Calculated results with some random noise added

Q: What does approximate HSE06 give for Si on As's site next to a vacancy of B in cubic BAs (F-43m)?
A: The binding energy of the complex for neutral pair from neutral constituents (positive if bound) is 0.58 eV.

Task: estimate the approximate HSE06 result for the complex formed by an oxygen monovacancy and lanthanum replacing hafnium in orthorhombic HfO₂ (Pca2₁).
Answer: binding energy of the complex for (La_{Hf}–V_{O})′ formed from La_{Hf}′ + V_{O}× (positive if bound) 0.5 eV

Q: What does approximate HSE06 give for Zr on Sc's site next to a vacancy of O in cubic Sc2O3 (Ia-3)?
A: The binding energy of the complex for (Zr_{Sc}–V_{O})••• formed from Zr_{Sc}• + V_{O}•• (positive if bound) is -0.34 eV.

Task: estimate the approximate HSE06 result for the complex formed by iron replacing gallium and calcium replacing gallium in wurtzite GaN.
Answer: binding energy of the complex for (Ca_{Ga}–Fe_{Ga})× formed from Ca_{Ga}× + Fe_{Ga}× (positive if bound) 0.75 eV

Q: What does approximate HSE06 give for the complex formed by an oxygen monovacancy and sodium replacing tin in alpha-SnO (P4/nmm)?
A: The binding energy of the complex for Fermi level at the conduction band minimum (positive if bound) is 0.03 eV.

Task: estimate the approximate HSE06 result for Ge on C's site next to P on C's site in C (Fd-3m).
Answer: binding energy of the complex for (Ge_{C}–P_{C})× formed from Ge_{C}× + P_{C}× (positive if bound) -1.69 eV

Task: estimate the approximate HSE06 result for the complex formed by vanadium replacing silicon and phosphorus replacing carbon in 4H-SiC (P6₃mc).
Answer: binding energy of the complex for Fermi level at the conduction band minimum (positive if bound) 0.85 eV

Q: What does approximate HSE06 give for Ti on In's site next to Zn on In's site in bixbyite In2O3 (Ia-3)?
A: The binding energy of the complex for (Ti_{In}–Zn_{In})× formed from Ti_{In}• + Zn_{In}′ (positive if bound) is 0.67 eV.

Task: estimate the approximate HSE06 result for the complex formed by silicon replacing arsenic and nitrogen replacing arsenic in zinc-blende GaAs (F-43m).
Answer: binding energy of the complex for neutral pair from neutral constituents (positive if bound) 0.36 eV

Q: What does approximate HSE06 give for the complex formed by yttrium replacing zirconium and hafnium replacing zirconium in monoclinic ZrO₂?
A: The binding energy of the complex for (Hf_{Zr}–Y_{Zr})× formed from Hf_{Zr}× + Y_{Zr}× (positive if bound) is 0.34 eV.

Task: estimate the approximate HSE06 result for N on O's site next to Na on Mg's site in MgO (Fm-3m) (remark: N_O–Na_Mg(+4) may not be converged; N_O(+4) may not be converged).
Answer: binding energy of the complex for (N_{O}–Na_{Mg})•••• formed from N_{O}•••• + Na_{Mg}× (positive if bound) 2.21 eV

Q: What does approximate HSE06 give for P on Te's site next to a vacancy of Cd in zinc-blende CdTe (F-43m) (remark: P_Te–v_Cd(+3) can rearrange into a lower defect; P_Te–v_Cd can rearrange into a lower defect; the host may rearrange around P_Te(+1))?
A: The binding energy of the complex for (P_{Te}–V_{Cd})••• formed from P_{Te}• + V_{Cd}× + 2 h⁺ (positive if bound) is 2.29 eV.

Q: What does approximate HSE06 give for the complex formed by silicon on the nitrogen site and phosphorus replacing silicon in beta-Si₃N₄ (P6₃/m) (remark: some electrons of P_Si–Si_N(-3) may be the host's own; P_Si–Si_N can rearrange into a lower defect)?
A: The binding energy of the complex for (P_{Si}–Si_{N})′′′ formed from P_{Si}′′ + Si_{N}′ (positive if bound) is 3.36 eV.

Q: What does approximate HSE06 give for the complex formed by a boron monovacancy and silicon replacing boron in c-BN (remark: v_B(-3) may not be converged)?
A: The binding energy of the complex for (Si_{B}–V_{B})′′ formed from Si_{B}• + V_{B}′′′ (positive if bound) is 2.61 eV.

Task: estimate the approximate HSE06 result for the complex formed by a native oxygen interstitial and tungsten replacing hafnium in monoclinic HfZrO₄ (Pc) (ordered arrangement of the alloy atoms) (remark: the host may rearrange around O_i(+2)).
Answer: binding energy of the complex for Fermi level at the host's own trapped hole's level (positive if bound) -1.03 eV

Q: What does approximate HSE06 give for the complex formed by silicon replacing germanium and fluorine replacing oxygen in argutite (GeO₂)?
A: The binding energy of the complex for Fermi level at the conduction band minimum (positive if bound) is 0.11 eV.